ML estimates for real and hypothetical materials (not first-principles results):

Crystal  Symmetry  Case  Theory  Remark  Result
monolayer WSi2N4 on W(100)  -  -  ML-r2SCAN+rVV10  -  unrelaxed work of separation W_sep 1.07 J m⁻²
crystalline AuSr on amorphous HfO2 with 7 O/nm² between them  -  -  ML-DFT (r2SCAN)  a learned potential made the glass  unrelaxed work of separation 3.01 J m⁻²
CoNi3Si8  Pm-3m  Co and Ni on each other's sites, charge: 0  ML-DFT (r2SCAN)  -  defect formation energy E_form of a closely spaced antisite pair 0.00 eV
interface of β-(Al0.375Ga0.625)2O3 with β-Al1.5In0.25Ga0.25O3 on β-Al1.5In0.25Ga0.25O3(010)  -  -  an ML model of a dielectric-dependent hybrid+SOC  this method failed a lab check  VBO (β-Al0.75Ga1.25O3 relative to β-Al1.5In0.25Ga0.25O3) 0.22 eV
bilayer NbOsTe4  -  -  ML-r2SCAN+rVV10  this method failed a lab check  interfacial work of separation 0.374 J m⁻²
Y2Ag3AuSn4  P-4m2, tetragonal  -  ML-DFT (r2SCAN)  -  plasma frequency 4.18 eV
LaTe3Bi4  R-3m, rhombohedral  -  ML-DFT (r2SCAN)  -  predicted band gap 0.00 eV
crystalline Ta3Zr on amorphous Al2O3  -  -  ML-DFT (r2SCAN)  a learned potential made the glass  unrelaxed work of separation 3.46 J m⁻²
palladium containing dissolved germanium at 600 kelvin  -  -  ML-DFT (r2SCAN)  -  Gibbs free energy of grain boundary segregation -0.60 eV
Y2NiO4(100) surface  Cmce, orthorhombic  from the bulk band edges  ML-hybrid DFT (HSE06)  -  IP 6.01 eV
CdBe2Se3  Fdd2, orthorhombic  beryllium interstitial (Be_i)  ML-DD-RSH-CAM  further charges may be stable  (0/1-) level relative to the valence band maximum 3.15 eV
Sc6Ni5Pd  Immm, orthorhombic  -  ML-DFT (r2SCAN)  -  plasma frequency 5.83 eV
HfFeNi12As4(100) surface  P213, cubic  -  ML-RPBE  -  energy of adsorption of OH (GGA-RPBE) -0.82 eV
VRh in contact with Si (001), with Mo segregation  -  -  ML-r2SCAN with HSE06 band edges  this method failed a lab check  n-type barrier height 0.57 eV
F-43m NbFeSb(100) on Pnma LaScO3(001)  -  -  ML-r2SCAN+rVV10 with HSE06 band edges  -  VBO (NbFeSb relative to LaScO3) 3.02 eV
amorphous Hf0.52Mg0.36Zr0.12O1.64  -  -  ML-DFT (r2SCAN)  a learned potential made the glass  static relative permittivity εr 17.5
Ta-ended Ta2B (001) with a TiN (001) overlayer  -  -  ML-r2SCAN+rVV10  this method failed a lab check  ideal work of separation (W_sep) 3.17 J m⁻²
CuZnTeI  R3m  (11-20) surface  ML-r2SCAN+rVV10  -  surface energy σ 0.37 J m⁻²
Y8NiHg2Te4Se5  R-3m, rhombohedral  -  ML-r2SCAN+rVV10  -  G 26.4 GPa
BaCuSeI  P4/nmm  I vacancy  ML-hybrid DFT (HSE06)  further charges may be stable  (1+/0) level relative to the valence band maximum 1.66 eV
TaC in contact with SiGe (001)  -  -  ML-DFT (r2SCAN)  -  γ_int 1.42 J m⁻²
Rh2PSe3  P-3m1, trigonal  -  ML-DFT (r2SCAN)  -  formation enthalpy -0.44 eV atom⁻¹
Cs8Ca3CdO8(121) surface  Pbcn, orthorhombic  -  ML-r2SCAN+rVV10  -  surface energy σ 0.46 J m⁻²
amorphous SiMgLaAlOxNy (Si:Mg:La:Al = 78:13:5:4, O:N = 84:16)  -  -  ML-r2SCAN with HSE06's shift  a learned potential made the glass; this method failed a lab check  predicted Tauc gap 5.92 eV
interface of InPSb (Sb content 18.75%) with GaP on InP(110)  -  -  ML-HSE06+SOC  this method failed a lab check  CBO (GaP relative to InP0.8125Sb0.1875) -0.02 eV
In3SiAgAu2N2O13  C2/m, monoclinic  -  ML-r2SCAN+rVV10  -  predicted band gap 1.42 eV
Mg6SnSb(115) surface  P4/nmm, tetragonal  -  ML-r2SCAN+rVV10  -  vacuum work function 3.65 eV
RuO6Br3  R-3c, rhombohedral  -  ML-hybrid DFT (HSE06)  -  ε_inf 6.77
Ca3Al2N4  P21, monoclinic  -  ML-r2SCAN+rVV10  -  K0 117 GPa
Bi3Pd electrode on a-HfO2  -  -  ML-DFT (r2SCAN)  a learned potential made the glass; this method failed a lab check  effective gate work function φm,eff 4.43 eV
TaSi2N4  P-6m2, hexagonal  neutral vacancy on the nitrogen sublattice (V_N), N-rich  ML-DFT (r2SCAN)  -  defect formation energy 3.82 eV
Cu3TiO4  Pnnm, orthorhombic  -  ML-r2SCAN+U  without LO-TO splitting  maximum zone-center phonon frequency (no LO-TO splitting) 734 cm^-1